Estimates from a network trained on simulations for known or invented materials

a-Ga₂₇.₃Zr₁₀.₆O₆₂.₁ by ML-r2SCAN+rVV10 (remark: a learned potential made the glass) => average coordination number of the cations 5.1
a-Ge₁₉Ti₁₄.₃O₆₆.₇ by ML-r2SCAN+rVV10 (remark: a learned potential made the glass) => average coordination number of the cations 4.6
a-Ti₂₂.₇Si₇.₆Nb₂.₆O₆₇.₁ by ML-r2SCAN+rVV10 (remark: a learned potential made the glass) => average coordination number of the cations 5.1
a-Zr₁₆.₈Bi₁₃.₉Ti₅O₆₄.₃ by ML-r2SCAN+rVV10 (remark: a learned potential made the glass) => average coordination number of the cations 5.9
a-Mg₁₆.₆Zn₁₃.₈Al₉.₇Ga₆O₅₃.₉ by ML-r2SCAN+rVV10 (remark: a learned potential made the glass) => average coordination number of the cations 4.4
amorphous Hf75Si25 oxynitride with 11% N by ML-r2SCAN+rVV10 (remark: a learned potential made the glass) => average coordination number of the cations 5.7
amorphous Ta65Si18Ba12Nb5 oxide by ML-r2SCAN+rVV10 (remark: a learned potential made the glass) => average coordination number of the cations 5.7
amorphous Hf55Al24W13Y8 oxide by ML-r2SCAN+rVV10 (remark: a learned potential made the glass) => average coordination number of the cations 5.8
a-Si₂₅.₅Mg₁₄.₉O₄₇.₁N₁₂.₅ by ML-r2SCAN+rVV10 (remark: a learned potential made the glass) => average coordination number of the cations 4.3
a-Si₂₄.₆Al₈.₁B₂.₅O₆₄.₉ by ML-r2SCAN+rVV10 (remark: a learned potential made the glass) => average coordination number of the cations 4.0
amorphous Si84B9Al7 oxide by ML-r2SCAN+rVV10 (remark: a learned potential made the glass) => average coordination number of the cations 3.9
a-Hf₂₃.₇Zr₅.₃Si₄.₃O₆₆.₇ by ML-r2SCAN+rVV10 (remark: a learned potential made the glass) => average coordination number of the cations 6.1
a-Ti₁₂Ta₁₀.₇Ge₈.₈O₆₈.₅ by ML-r2SCAN+rVV10 (remark: a learned potential made the glass) => average coordination number of the cations 5.1
a-Y₂₂.₂Al₁₃.₃La₃.₂Ba₁.₆O₅₉.₇ by ML-r2SCAN+rVV10 (remark: a learned potential made the glass) => average coordination number of the cations 5.7
amorphous Si82Zr11Ni7 oxynitride with 6% N by ML-r2SCAN+rVV10 (remark: a learned potential made the glass) => average coordination number of the cations 4.1
a-Si₂₁.₅Al₆.₇Nb₅.₄O₆₆.₄ by ML-r2SCAN+rVV10 (remark: a learned potential made the glass) => average coordination number of the cations 4.2